Estimated by a model fitted to DFT

HoTl(110) deposited on YP(100)
functional: estimated r2SCAN+rVV10
work of separation: 1.31 J m⁻²

Rb2Se(111) deposited on Ba3V2O8(0001)
functional: estimated r2SCAN+rVV10
work of separation: 0.79 J m⁻²